ML estimates for known or invented materials (not simulated directly):

Task: estimate the ML-r2SCAN result for Pm10Sr6Ba9Te5O25 in #5.
Answer: low-frequency dielectric constant 20.6

Task: estimate the ML-r²SCAN and r²SCAN+rVV10 result for CuInSnBr4 in I-4.
Answer: low-frequency dielectric constant 22.2

Q: What does ML-r2SCAN give for Tc2Cl3O2F in #13?
A: The low-frequency dielectric constant is 8.5.

Task: estimate the ML-r2SCAN result for AgLaBaS2O10 in #2.
Answer: low-frequency dielectric constant 11.5